Output of a DFT surrogate for possibly hypothetical materials:

BaGeO<sub>9</sub>Si<sub>3</sub> (space group P-6c2), hafnium-for-barium substitution by ML-r²SCAN with HSE06 band edges (remark: further charges may be stable) → donor ionization energy (+/0) 1.68 eV
O<sub>2</sub>Te (space group Fdd2), manganese-for-tellurium substitution by ML-r²SCAN with HSE06 band edges (remark: further charges may be stable) → donor ionization energy (+/0) 3.82 eV
F<sub>5</sub>HfRb (space group Cmce), palladium-for-hafnium substitution by ML-HSE06 (remark: further charges may be stable) → donor ionization energy (+/0) 7.38 eV
GeO<sub>4</sub>Sn (space group Cmmm), tellurium-for-oxygen substitution by ML-HSE06 (remark: further charges may be stable) → donor ionization energy (+/0) 0.72 eV
HgCd3Se4 (space group I-42m), In on Cd's site by ML-DD-RSH-CAM (remark: further charges may be stable) → donor ionization energy (+/0) 0.06 eV
ZnHfNb2O8 (space group P2), Nb on Hf's site by ML-DD-RSH-CAM (remark: further charges may be stable) → donor ionization energy (+/0) 1.42 eV
Ga<sub>3</sub>K<sub>2</sub>Li<sub>4</sub>P<sub>8</sub>Y<sub>3</sub> (space group P-1), native phosphorus interstitial by ML-HSE06 (remark: further charges may be stable) → donor ionization energy (+/0) 0.90 eV
BaMg<sub>2</sub>P<sub>2</sub> (space group P-3m1), aluminum-for-magnesium substitution by ML-r²SCAN+rVV10 with HSE06 band edges (remark: further charges may be stable) → donor ionization energy (+/0) 0.03 eV
Y2O3 (space group Pnma), interstitial H by ML-r²SCAN with HSE06 band edges (remark: further charges may be stable) → donor ionization energy (+/0) 0.52 eV
CMgN<sub>2</sub> (space group P6<sub>3</sub>/mmc), manganese-for-magnesium substitution by ML-HSE06 (remark: further charges may be stable) → donor ionization energy (+/0) 4.04 eV
Ba<sub>3</sub>O<sub>4</sub>Sr (space group Cmmm), chlorine-for-oxygen substitution by ML-r²SCAN with HSE06 band edges (remark: further charges may be stable) → donor ionization energy (+/0) 0.00 eV
TiAuTl (space group F-43m), Ti vacancy by ML-HSE06 (remark: further charges may be stable) → donor ionization energy (+/0) 0.45 eV
AgInSeTe (space group Cc), lithium interstitial by ML-HSE06 (remark: further charges may be stable) → donor ionization energy (+/0) 0.01 eV
CaIn<sub>2</sub>O<sub>4</sub> (space group Fd-3m), fluorine-for-oxygen substitution by ML-HSE06 (remark: further charges may be stable) → donor ionization energy (+/0) 0.03 eV
InAl7N8 (space group Cm), Sn on In's site by ML-r²SCAN with HSE06 band edges (remark: further charges may be stable) → donor ionization energy (+/0) 0.38 eV
Au3NbTe4 (space group P-43m), I on Te's site by ML-r²SCAN+rVV10 with HSE06 band edges (remark: further charges may be stable) → donor ionization energy (+/0) 0.73 eV